Estimates, from a fitted model

For each compound: ML-estimated melting temperature T_m [kelvins]; ML-estimated total thermal conductivity [W/(m K)]; ML-estimated atomic volume [Å³]; ML-estimated Debye temperature θ_D [K]
EuCs2SBr6Cl2 630 0.50 35.0 111
GaZnTl3S7 870 0.66 24.8 191
Ca3K6SiF16 1100 1.4 16.35 346
Cd9Fe8Lu26 1200 3.1 23.5 211
LaK2I5 820 0.54 42.4 123
Br4Zr 590 0.9 33.3 127
YbInO3 2300 9 13.30 410
CaSr2N2 1500 2.4 20.6 321